To the reader: each result here is what a machine-learned model estimates the named functional would give, not a calculation or measurement. Some random noise has been added.

The relaxed film-substrate work of separation obtained with estimated r2SCAN+rVV10 for Pb(111)/V-ended V2AlC(0001) (211 MAX structure) with B at 1.22 monolayer coverage between film and substrate (remark: this method has passed no lab check, and failed one on pairs that react) is 1.4 J/m².
For reference, the estimated HSE06 defect-defect binding energy for the Ca-on-W substitution as a nearest neighbour of Zn at a site normally held by W in monolayer WSe2 (remark: all defects neutral) is 1.2 eV.
For an empty Ti lattice site and H at a site normally held by O side by side in tetragonal SrTiO3, the estimated HSE06 pairing energy (isolated neutral defects minus neutral pair, positive if bound) is about 3.6 eV.
Note on Pd(111) bonded to BeO(10-10) (wurtzite structure) with B at 11.4 atoms per nm² in between (remark: not checked against measurements): impurity-modified work of separation with estimated r2SCAN is 0.2 J/m2.
Within the estimated r2SCAN approximation, the film-substrate work of separation (including relaxation, with the impurity remaining on the surface where it is more stable) for HfO2(-111) (baddeleyite structure) covered first with F at a coverage of 1/2 ML and then with Rh(001) (remark: not checked against measurements) takes the value about 1.4 J/m².
For a system consisting of Mn at an interstitial site at the interface of Ta (bcc) on SiGe(110) (remark: an idealized interface), the estimated r2SCAN minimum segregation energy (interface minus semiconductor interior, at the most favourable site) is -2.50 eV.
According to estimated HSE06, the neutral complex binding energy for La occupying one Si site next to the V_Si defect in SiC (F-43m) equals 4.1 eV.
The estimated HSE06 number for the pair binding energy of the 1NN complex of the Pd interstitial with one W atom in an interstitial position in SiGe, ordered as zinc blende (the real alloy is random) (remark: all defects neutral) is 0.66 eV.
If you need the pair dissociation energy (energy needed to split the neutral pair into isolated neutral defects) for an extra Sc atom between lattice sites and Sr on the Ca sublattice in adjacent positions in the CaF2 (Fm-3m) lattice, estimated HSE06 gives about 0.73 eV.
The estimated r2SCAN segregation energy for an extra Cu atom between lattice sites at the interface of amorphous Sc0.9Si0.1O1.55 on Ge(001) (remark: an idealized interface; a learned potential made the glass) is about -1.2 eV.
